formula, space group, theory, remark, result
Cr6TaCs7O13 (14-50) surface, R-3, ML-DFT (r2SCAN), -, surface energy σ 0.4 J/m²
Hg0.6875Zn0.3125S0.6875Te0.3125/In0.25Al0.75As0.75Sb0.25 on a (001) InP substrate, -, ML-HSE06+SOC, this method failed a lab check, band offset VBM(Hg0.6875Zn0.3125S0.6875Te0.3125) − VBM(In0.25Al0.75As0.75Sb0.25) -0.2 eV